Task: estimate the ML-r2SCAN meta-GGA result for CaMg3Cu8Si4Se8S8 (R32).
Answer: shear modulus 26.6 GPa